Estimates for ideal, clean interfaces

When the MoN (10-11) [P63mc]/VB2 (10-12) [P6/mmm] interface is calculated with surrogate r2SCAN+rVV10, the work of separation is 3.7 J/m².
When the AlGaAs2 (001) [P-4m2] [zincblende (100)]/BN (100) [F-43m] interface is calculated with surrogate r2SCAN+rVV10, the work of separation is 1.3 J/m².
We ran surrogate r2SCAN+rVV10 on P-3m1 HfS2(0001) on Cmcm InI(001) and found that its work of separation is 0.3 J/m².
We ran surrogate r2SCAN+rVV10 on the CrB4 (100) [Pnnm]/TaRu (110) [P4/mmm] interface and found that its work of separation is 6.3 J/m².
When the Pt5Se4 (001) [P21/c]/HfRu (100) [Pm-3m] interface is calculated with surrogate r2SCAN+rVV10, the work of separation is 3.5 J/m².
When Cmcm CaAg(010) on Ibam Ti6Ge5(110) is calculated with surrogate r2SCAN+rVV10, the work of separation is 2 J/m².
We ran surrogate r2SCAN+rVV10 on the TaO2 (110) [P42/mnm]/Si (100) [Fd-3m] interface (remark: this method failed a lab check: work of separation) and found that its work of separation is 1.9 J/m².
We ran surrogate r2SCAN+rVV10 on the NbIr (100) [P4/mmm]/TaO2 (110) [P42/mnm] interface and found that its work of separation is 2.5 J/m².
We ran surrogate r2SCAN+rVV10 on the TaP (103) [I41md]/Hf3Si2 (110) [P4/mbm] interface and found that its work of separation is 3.7 J/m².
We ran surrogate r2SCAN+rVV10 on the InSbS3 (001) [Pnma]/KI (110) [Fm-3m] interface and found that its work of separation is 0.3 J/m².
We ran surrogate r2SCAN+rVV10 on the Ru4Si3 (001) [Pnma]/CuS (0001) [P63/mmc] interface and found that its work of separation is 2.2 J/m².
When the YSi2 (103) [I41/amd]/RbLuSe2 (10-14) [R-3m] interface is calculated with surrogate r2SCAN+rVV10 (remark: this method failed a lab check: work of separation), the work of separation is 0.7 J/m².
We ran surrogate r2SCAN+rVV10 on the Sr2NBr (0001) [R-3m]/CrGeTe3 (0001) [R-3] interface and found that its work of separation is 0.2 J/m².
We ran surrogate r2SCAN+rVV10 on the Ni2B (110) [I4/mcm]/LiF (100) [Fm-3m] interface (remark: this method failed a lab check: work of separation) and found that its work of separation is 0.6 J/m².
We ran surrogate r2SCAN+rVV10 on Fm-3m Tl2PtCl6(111) on P63mc InN(0001)A and found that its work of separation is 1.2 J/m².
We ran surrogate r2SCAN+rVV10 on I4/mmm In(001) on P-3m1 ZrS2(0001) (remark: this method failed a lab check: work of separation) and found that its work of separation is 0.5 J/m².
We ran surrogate r2SCAN+rVV10 on R-3c AlF3(10-14) on Fd-3m C(110) and found that its work of separation is 0.3 J/m².
When the V2GaC (0001) [P63/mmc]/Sr3V2O8 (01-12) [R-3m] interface is calculated with surrogate r2SCAN+rVV10 (remark: this method failed a lab check: work of separation), the work of separation is 1.5 J/m².
When the CaHI (001) [P4/nmm]/SiC (100) [F-43m] interface is calculated with surrogate r2SCAN+rVV10, the work of separation is 0.3 J/m².
We ran surrogate r2SCAN+rVV10 on Re (0001) on a Ti-terminated Ti2AlN (0001) substrate (remark: this method has passed no lab check, and failed one on pairs that react) and found that its work of separation is 5.6 J/m².
When the W (100) [Pm-3n]/ScPt3 (100) [Pm-3m] interface is calculated with surrogate r2SCAN+rVV10, the work of separation is 5.2 J/m².
When the Ga (111) [Cmce]/Sr2GeSe4 (100) [Ama2] interface is calculated with surrogate r2SCAN+rVV10 (remark: this method failed a lab check: work of separation), the work of separation is 0.6 J/m².
We ran surrogate r2SCAN+rVV10 on Pm-3m RuAl(111) on Fm-3m CaSe(100) (remark: this method failed a lab check: work of separation) and found that its work of separation is 1.5 J/m².
We ran surrogate r2SCAN+rVV10 on the MgGeAs2 (001) [I-42d]/ZnIn2Se4 (100) [I-4] interface and found that its work of separation is 1.2 J/m².
When Pt(001) on TiAl-ended Ti3AlC(111) (antiperovskite structure) is calculated with surrogate r2SCAN+rVV10 (remark: this method has passed no lab check, and failed one on pairs that react), the work of separation is 6 J/m².
We ran surrogate r2SCAN+rVV10 on the InSb (110) [F-43m]/Cu2GeSe3 (010) [Cc] interface and found that its work of separation is 0.6 J/m².
We ran surrogate r2SCAN+rVV10 on the ZrOS (110) [P213]/MgSe (100) [Fm-3m] interface and found that its work of separation is 0.7 J/m².
When the MgNb2O6 (100) [Pbcn]/RbO (011) [Immm] interface is calculated with surrogate r2SCAN+rVV10, the work of separation is 1.2 J/m².
We ran surrogate r2SCAN+rVV10 on the ZrTe5 (010) [Cmcm]/PtSn (10-11) [P63/mmc] interface and found that its work of separation is 1 J/m².
We ran surrogate r2SCAN+rVV10 on P4/nmm SrHCl(001) on P-3m1 SrZn2P2(0001) and found that its work of separation is 0.3 J/m².
We ran surrogate r2SCAN+rVV10 on Fm-3m CoSi2(111) on Cmmm Ta5B6(010) and found that its work of separation is 4.1 J/m².
We ran surrogate r2SCAN+rVV10 on C2/m CoGe(100) on P-3m1 HfS2(0001) (remark: this method failed a lab check: work of separation) and found that its work of separation is 0.6 J/m².